{"compound": "AlRhMo5", "space_group": "P4/mmm, #123", "method": "ML-r2SCAN meta-GGA", "shear modulus [GPa]": 101}
{"compound": "Ni5Ga6O24V4", "space_group": "C2/m, #12", "method": "ML-r2SCAN+U", "shear modulus [GPa]": 65}
{"compound": "Ga6Mg5O14", "space_group": "Pmma, #51", "method": "ML-r2SCAN meta-GGA", "shear modulus [GPa]": 95}
{"compound": "(Si5H9N4)(SiH3O3Se)·H2O", "space_group": "P-1, #2", "method": "ML-r2SCAN+rVV10", "shear modulus [GPa]": 7.2}
{"compound": "YbKSiS4", "space_group": "P21, #4", "method": "ML-r2SCAN meta-GGA", "shear modulus [GPa]": 14.5}
{"compound": "KHgSr2Ca4Nb8O24", "space_group": "Pmmm", "method": "ML-r2SCAN meta-GGA", "shear modulus [GPa]": 95}
{"compound": "TiC5H5Cl3", "space_group": "C2, #5", "method": "ML-r2SCAN+rVV10", "shear modulus [GPa]": 6.7}
{"compound": "Ga4Fe2Sr3", "space_group": "C2/m, #12", "method": "ML-r2SCAN meta-GGA", "shear modulus [GPa]": 25.8}
{"compound": "Pd2FeGa2MgLa", "space_group": "P-3m1, #164", "method": "ML-r2SCAN meta-GGA", "shear modulus [GPa]": 33.5}
{"compound": "Be4WSc", "space_group": "Amm2, #38", "method": "ML-r2SCAN meta-GGA", "shear modulus [GPa]": 101}
{"compound": "Tl6ScAs4Te4", "space_group": "F-43m", "method": "ML-r2SCAN+rVV10", "shear modulus [GPa]": 7.2}
{"compound": "HfZnMgS4", "space_group": "Pc, #7", "method": "ML-r2SCAN+rVV10", "shear modulus [GPa]": 29.9}
{"compound": "YZn6Ag2Au2", "space_group": "P63/mmc", "method": "ML-r2SCAN meta-GGA", "shear modulus [GPa]": 32.7}
{"compound": "In3Rh4Y", "space_group": "R-3m, #166", "method": "ML-r2SCAN meta-GGA", "shear modulus [GPa]": 55}
{"compound": "ThAgCsTe3", "space_group": "Cmcm, #63", "method": "ML-r2SCAN+rVV10", "shear modulus [GPa]": 14.0}
{"compound": "CuPd4Ni4", "space_group": "I4/mmm, #139", "method": "ML-DFT (PBEsol)", "shear modulus [GPa]": 72}